Output of a DFT surrogate for known or invented materials (not simulated directly)

1L-h-BN/Ru(10-11) interface / ML-r²SCAN+rVV10 with HSE06 band edges (remark: this method failed a lab check) / ΦBn 2.41 eV
1L-Bi2Te3/TiTe2 interface / ML-r²SCAN+rVV10 with HSE06 band edges (remark: this method failed a lab check) / ΦBn -0.08 eV
1L-Bi2Se3/Ti3C2Cl2 interface / ML-r²SCAN+rVV10 with HSE06 band edges (remark: this method failed a lab check) / ΦBn -0.62 eV
1L-BiOI/VTe2 interface / ML-r²SCAN+rVV10 with HSE06 band edges (remark: this method failed a lab check) / ΦBn 0.05 eV
monolayer SnO on TaS2 / ML-r²SCAN+rVV10 with HSE06 band edges (remark: this method failed a lab check) / ΦBn 3.28 eV
1L-BiOBr/PtTe interface / ML-r²SCAN+rVV10 with HSE06 band edges (remark: this method failed a lab check) / ΦBn -0.04 eV
1L-Bi2Te3/Pd(110) interface / ML-r²SCAN+rVV10 with HSE06 band edges (remark: this method failed a lab check) / ΦBn -0.34 eV
monolayer MoSSe (Se side down) on TiC(100) / ML-r²SCAN+rVV10 with HSE06 band edges (remark: this method failed a lab check) / ΦBn 0.93 eV